Estimates, from a fitted model

# ML-estimated heat of formation [eV/atom]; ML-estimated thermal conductivity λ [W m⁻¹ K⁻¹]; ML-estimated highest Γ-point phonon frequency [cm^-1]
KLaSiAg2O5: -2.28 1.20 873
LaAg3 [Pm-3m, cubic]: -0.20 25.3 136
Cd0.9894Bi0.0222Se0.9686S0.0198: -0.70 3.73 216
YFePO: -2.13 5.2 552
GaC2: 0.35 41.6 1732
CaCdSi: -0.42 2.61 280
FeBi3: 0.10 4.86 154
Nd2GeO4: -3.12 1.90 650
TlInO2: -1.37 2.93 506
Cu3Te2: -0.13 5.9 202
HfN1.2635Ga0.0665: -1.80 5.7 718
NiWF6: -2.46 2.99 642
ScNb5O14: -3.00 2.07 943
Sb4Os3: -0.03 5.1 250
Ti0.75C0.25O2: -2.81 4.04 1471
NbAl1.36Cu0.64: -0.43 24.2 438
Be2Si: -0.08 41.9 539
LaSi3: -0.51 18.6 388
Al7Pt3 [Im-3m]: -0.81 40.5 383
ScSi3: -0.39 29.6 413
NbSe: -0.78 20.6 263
EuCo0.9Mg0.1O2.982: -2.48 5.1 635
C7S3N7: 0.52 3.47 2530
Li5Si3: -0.24 8.3 506
Cr8Cu3NiO16: -1.99 6.1 684